Dy(OH)<sub>2</sub>Cl (P2<sub>1</sub>/m, no. 11); ML-r²SCAN+rVV10; elastic constant (C66) 45.7 GPa
Mg<sub>10</sub>Sc<sub>4</sub>Zn<sub>5</sub>In<sub>3</sub>Pd<sub>8</sub> (P4/mmm, no. 123); ML-r2SCAN; permittivity at 633 nm (ε1) -10.5
Zr4NiIr (I422); ML-r2SCAN; density 8.85 g/cm³
lanthanum bismuth sulfide La<sub>7</sub>BiS<sub>5</sub> (Cmcm, no. 63); ML-r²SCAN+rVV10; Young's modulus 89 GPa